| Crystal | Method | Interfacial energy γ [J/m²] |
|---|---|---|
| ZrVSi/BP(001) | ML-DFT-r2SCAN | 0.8 |
| Pd₂Ge/In₂AsP(110) | ML-DFT-r2SCAN | 0.7 |
| TaCr₂/InAs(001) | ML-DFT-r2SCAN | 0.9 |
| V₃Pt/AlGaAs₂(001) | ML-DFT-r2SCAN | 1.0 |